Machine-learning estimates, not calculations

Within ML-predicted r2SCAN+rVV10, the NaTl-type LiGa (111)/cubic Si (111) interface (remark: this method failed a lab check: work of separation) is found to have a work of separation of 1.93 J/m². the cubic TmAu (110)/tetragonal Ba2CaWO6 (112) interface was studied in ML-predicted r2SCAN+rVV10 (remark: this method failed a lab check: work of separation), where its work of separation equals 1.9 J/m². Within ML-predicted r2SCAN+rVV10, the tetragonal Ti5Se4 (110)/hexagonal NiAs (10-11) interface is found to have a work of separation of 1.49 J/m². TiN (001) deposited on Co-terminated CoSi (111) (FeSi structure) was studied in ML-predicted r2SCAN+rVV10 (remark: this method has passed no lab check, and failed one on pairs that react), where its work of separation equals 1.91 J/m². the orthorhombic CuTe (001)/orthorhombic MoP2 (010) interface was studied in ML-predicted r2SCAN+rVV10, where its work of separation equals 0.34 J/m². the trigonal Ti3O (0001)/tetragonal CrO2 (101) interface was studied in ML-predicted r2SCAN+rVV10, where its work of separation equals 5.47 J/m². Pnma BaH2(001) on P63mc CuI(10-10) was studied in ML-predicted r2SCAN+rVV10, where its work of separation equals 0.99 J/m². Within ML-predicted r2SCAN+rVV10, the trigonal TiSe2 (0001)/cubic AlP (111)B interface (remark: this method failed a lab check: work of separation) is found to have a work of separation of 0.19 J/m². the hexagonal Be (0001)/cubic InP (110) interface was studied in ML-predicted r2SCAN+rVV10 (remark: this method failed a lab check: work of separation), where its work of separation equals 1.24 J/m². Pm-3m VIr3(110) on Pnma ZrGe(001) was studied in ML-predicted r2SCAN+rVV10, where its work of separation equals 4.08 J/m². the CsCl-type NdHg (100)/tetragonal Pd4Se (001) interface was studied in ML-predicted r2SCAN+rVV10, where its work of separation equals 4.1 J/m². the hexagonal Ho (10-10)/CsCl-type LiTl (110) interface was studied in ML-predicted r2SCAN+rVV10, where its work of separation equals 1.75 J/m². Pm-3m YZn(100) on I4/m Nb4N5(001) was studied in ML-predicted r2SCAN+rVV10, where its work of separation equals 3.36 J/m². Within ML-predicted r2SCAN+rVV10, the AlB2-type ThNi2 (10-11)/orthorhombic MgSiN2 (010) interface (remark: this method failed a lab check: work of separation) is found to have a work of separation of 2.06 J/m². Within ML-predicted r2SCAN+rVV10, the bcc Ta (100)/tetragonal Bi2O2Se (112) interface (remark: this method failed a lab check: work of separation) is found to have a work of separation of 3.39 J/m². Within ML-predicted r2SCAN+rVV10, the α2-Ti3Al (0001)/TaN (10-10) (P-6m2) interface is found to have a work of separation of 3.81 J/m². Within ML-predicted r2SCAN+rVV10, the orthorhombic Ta3N5 (001)/α-BaCu2S2 (100) interface is found to have a work of separation of 2.07 J/m². Within ML-predicted r2SCAN+rVV10, the tetragonal TiH2 (101)/orthorhombic Mo2C (010) interface is found to have a work of separation of 3.43 J/m². the cubic MgPd (100)/orthorhombic Zr2Se (010) interface was studied in ML-predicted r2SCAN+rVV10, where its work of separation equals 3.03 J/m². I-43d Cu15Si4(110) on Pm-3m ThTe(110) was studied in ML-predicted r2SCAN+rVV10, where its work of separation equals 2.18 J/m². the monoclinic CoGe (110)/hexagonal Cr2AlC (0001) interface was studied in ML-predicted r2SCAN+rVV10, where its work of separation equals 4.56 J/m². the cubic LaTe (100)/orthorhombic PbCl2 (001) interface was studied in ML-predicted r2SCAN+rVV10 (remark: this method failed a lab check: work of separation), where its work of separation equals 0.58 J/m². the cubic KCl (100)/tetragonal Sr3Ti2O7 (001) interface was studied in ML-predicted r2SCAN+rVV10, where its work of separation equals 0.36 J/m². I4/mmm In(101) on P63/mmc MoSe2(0001) was studied in ML-predicted r2SCAN+rVV10 (remark: this method failed a lab check: work of separation), where its work of separation equals 0.44 J/m². Within ML-predicted r2SCAN+rVV10, the rhombohedral Y2C (0001)/cubic C (110) interface (remark: this method failed a lab check: work of separation) is found to have a work of separation of 4.08 J/m². Cmcm YSi(001) on Pnnm CrB4(100) was studied in ML-predicted r2SCAN+rVV10, where its work of separation equals 3.94 J/m². Within ML-predicted r2SCAN+rVV10, In (101) deposited on SrF2 (110) (fluorite structure) (remark: this method failed a lab check: a work of adhesion's change between two substrates) is found to have a work of separation of 0.34 J/m². Within ML-predicted r2SCAN+rVV10, the antiperovskite Ti3InN (100)/monoclinic TaON (111) interface (remark: this method failed a lab check: work of separation) is found to have a work of separation of 3.01 J/m². Within ML-predicted r2SCAN+rVV10, the monoclinic Sr2Ru3O10 (100)/tetragonal TiSb2 (112) interface is found to have a work of separation of 2.47 J/m². Within ML-predicted r2SCAN+rVV10, the tetragonal Zr2Si (101)/monoclinic LuTaO4 (010) interface (remark: this method failed a lab check: work of separation) is found to have a work of separation of 1.32 J/m². the cubic TaC (100)/cubic PtSn2 (110) interface was studied in ML-predicted r2SCAN+rVV10, where its work of separation equals 1.31 J/m². Pnma Ir2Si(010) on Pnma LaCrO3(100) was studied in ML-predicted r2SCAN+rVV10 (remark: this method failed a lab check: work of separation), where its work of separation equals 2.07 J/m².